BaLaMg4CdRuO10 in R3
functional: ML-r2SCAN+rVV10
predicted lowest direct bandgap: 1.41 eV

Zr3H10I3NO3Pb in C2
functional: ML-r2SCAN+rVV10
predicted lowest direct bandgap: 2.33 eV

K3LaSb2O6 in P-3m1
functional: ML-HSE06
predicted lowest direct bandgap: 4.34 eV

Na3MgGeSb in P-62m
functional: ML-HSE06
predicted lowest direct bandgap: 0.70 eV

CeCl3F in C2/m
functional: ML-HSE06
predicted lowest direct bandgap: 2.09 eV

MgAl3SnN5 in P2_1
functional: ML-HSE06
predicted lowest direct bandgap: 3.72 eV

Tl2LaBiO6 in Pc
functional: ML-HSE06
predicted lowest direct bandgap: 2.55 eV

Na2Ga2Te3 in C2/m
functional: ML-HSE06
predicted lowest direct bandgap: 1.77 eV